Crystal & Symmetry & Functional & Resistivity times mean free path [×10⁻¹⁶ Ω m²] \\
\hline
Mg17GaAl11 & Cm & ML-r²SCAN & 19 \\
Y6P5S & C2/m & ML-r²SCAN & 34 \\
Ti2Co3Si5 & Ibam & ML-r²SCAN & 28 \\
V3Ir2Sn2P4 & Pm & ML-r²SCAN & 37 \\
ThCr2Si2-type LaIr2Si2 & - & ML-r2SCAN+rVV10 & 17 \\
Nb2CuPd3 & P63/mmc & ML-r²SCAN & 12 \\
Au4ZnSn & C2/c & ML-r²SCAN & 14 \\
Zr4ZnC2Se & P-6m2 & ML-r²SCAN & 21 \\
Ti2Ga3Cr & P4mm & ML-r²SCAN & 18 \\
Hf2WRu5B2 & P4/mbm & ML-r²SCAN & 43 \\
LiFeAs & P4/nmm & ML-r²SCAN & 233 \\
Pd4Ag & Immm & ML-r²SCAN & 9 \\
FeZn4Al5 & P4/mmm & ML-r²SCAN & 13 \\
IrS2 & P-3m1 & ML-r2SCAN+rVV10 & 12 \\
Ba2Pd3AuAl4 & P-4m2 & ML-r²SCAN & 15 \\
Y6Pu2TaSe7 & Fd-3m & ML-r²SCAN & 45 \\
NiGa2Al & Cmcm & ML-r²SCAN & 14 \\
La3CrC3 & Cmcm & ML-r²SCAN & 40 \\
Si4Nb2Mn & C2/m & ML-r²SCAN & 29 \\
La2FeIr3 & P63/mmc & ML-r²SCAN & 24 \\
LaHfMg2Ga2Cu4Si2 & R-3m & ML-r²SCAN & 20 \\
Sr2Pt9Ga16 & Immm & ML-r²SCAN & 19 \\
CaNiGe2Si & I4mm & ML-r²SCAN & 15 \\
ZrY & Pm-3m & ML-r²SCAN & 9 \\